These calculated values have been blurred a little, so none is exact

compound  space group  system  method  result
monoclinic ZrO2  P21/c  nearest-neighbour pair of an empty O lattice site and the O monovacancy  approximate HSE06  binding energy (positive if they attract) (between neutral defects) 0.45 eV
zinc-blende GaAs  -  complex of Mg at a site normally held by Ga and a single Cu atom replacing Ga at nearest-neighbour separation  approximate HSE06  neutral-state association energy 0.37 eV